Machine-learning estimates, not calculations

ML-estimated HSE06 gives a Be interstitial beside N in place of one O atom in monoclinic HfO2 a binding energy (attraction positive) for N_O(-1) + Be_i(0) → N_O–Be_i(-1) of 0.27 eV.